Throughout this document, values are a machine-learned model's estimates of what the named functional would produce, not calculations or measurements. Some random noise has been added.

Property: pairing energy (positive = bound) for neutral pair from neutral constituents; system: the As$_{Ge}$–Cl$_{i}$ complex in diamond-cubic germanium; ML-estimated DFT-HSE06 value: 0.8 eV.
As for an interstitial nitrogen atom trapped by a cluster of two Te substituted next to a vacancy in diamond-cubic Ge, the neutral-interstitial binding energy with ML-estimated DFT-HSE06 comes out at 2.1 eV.
For a system consisting of the SBi2V complex in diamond cubic Si (Fd-3m), the ML-estimated DFT-HSE06 total neutral-cluster binding energy is 6.38 eV.
What does ML-estimated DFT-HSE06 give for the binding energy for neutral defects (positive = bound) of Pt on Ge's site next to interstitial Zr in zinc-blende SiGe (F-43m, an ordered alloy)? about 1.81 eV.
Question: For C on Ge's site next to interstitial O in zinc-blende SiGe (F-43m, an ordered alloy), what is the E$_b$ for neutral defects (isolated defects minus complex) in ML-estimated DFT-HSE06? Answer: 0.93 eV.
